Estimates, from a fitted model

# ML-estimated modulus of compression [GPa]; ML-estimated formation enthalpy [eV/atom]; ML-estimated melting point [K]; ML-estimated Debye temperature Θ_D [K]
cobalt aluminum oxide Co$_{2.49}$Al$_{0.51}$O$_4$: 232 -1.69 1890 580
RbLa3Br10: 23.7 -2.31 964 160
Ni6Sn5 (C2/c): 131 -0.29 1224 320
GaPSe$_4$: 25.0 -0.41 918 200
Tb$_4$Bi$_3$ intermetallic: 64 -0.96 2008 180
DyNi0.84Bi0.51Zn1.53 (P4/nmm): 82 -0.53 1222 250
neodymium europium oxide NdEuO$_3$: 138 -3.60 2455 370
europium copper telluride EuCu$_2$Te$_3$: 44.0 -0.72 1141 170
La2N3: 104 -1.25 1660 330
hafnium phosphide HfP: 157 -1.44 2583 350
strontium aluminum iron oxide SrAlFeO$_4$: 94 -2.79 1780 440
europium gadolinium oxide EuGdO$_3$: 142 -3.62 2418 370
zinc lanthanum telluride ZnLa$_2$Te$_4$: 43.8 -1.44 1511 190
Rb$_2$Al$_2$As$_2$O$_7$: 38.0 -2.39 1190 310
vanadium gallium boride V$_2$GaB: 183 -0.53 1824 580
sodium lanthanum phosphide Na$_3$LaP$_2$: 40.9 -0.89 1294 340
NaSi2PO6: 58 -2.78 1050 510
Zr8Mn: 90 -0.06 1530 240
LiCdGa2C5N5: 24.8 0.03 656 230
titanium thallium bromide Ti$_3$Tl$_2$Br$_9$: 15.8 -1.31 803 130
MnVGe: 136 -0.33 1588 440
Ca$_2$NI: 58 -1.41 1654 310
HoNb5O14: 179 -3.03 1774 450
HfNbScTi (Im-3m): 88 -0.04 1653 230